Estimated by a model fitted to DFT

ML-estimated DFT-HSE06 run on bixbyite In2O3, Te substituting for O adjacent to an interstitial H atom (remark: shallow levels aren't counted) finished: (5+/7+) thermodynamic transition level below the conduction band edge = 2.29 eV